Fr2ThSe3 (space group C2/m), interstitial Zn by an ML model of the study of a defect (r²SCAN+rVV10, against HSE06's band edges) (remark: further charges may be stable) -> E_f(defect) at E_F = (E_V + E_C)/2 for the most favorable chemical potentials 1.2 eV
Ge2As14F15 (space group Immm) by ML-PBEsol + spin-orbit coupling -> electrical resistivity at 300 K 72 μΩ-cm
Sr6V8Co3W3O32 (space group P-1) by ML-HSE06 -> estimated bandgap energy 1.6 eV
Na4CeCr5As2Se15 (space group C2/c), Cr–Ce antisite pair, charge: 0 by ML-r2SCAN -> ΔE for site exchange of a nearby atom pair 1.4 eV
glassy Zr0.82La0.18O1.91 by ML-r2SCAN (remark: a learned potential made the glass) -> total dielectric constant (electronic + ionic) 24
HgZn2Te3 (space group Imm2), (101) surface by ML-r2SCAN -> surface energy 0.3 J/m^2
V2Ag8P (space group Immm) by ML-r2SCAN -> Drude plasma energy ħΩ_p 2.7 eV
Au(111)/TbHg(111) by ML-r²SCAN+rVV10 (remark: this method failed a lab check) -> work of separation W_sep 2.9 J/m^2
V4W4Mo3 (space group I4/mmm), (114) surface by ML-r2SCAN -> surface energy 3.3 J/m^2
Ti16Sc7BMo8O48 (space group I4/mmm) by ML-r²SCAN+U -> B_0 196 GPa
Ba3W2O9 (space group R-3c) by ML-HSE06 -> estimated bandgap energy 5.0 eV
GdBiO2I2 (space group P4mm), V_{O} center by ML-r²SCAN with HSE06 band edges (remark: further charges may be stable) -> charge-state transition level (+/0) referenced to the VBM 1.9 eV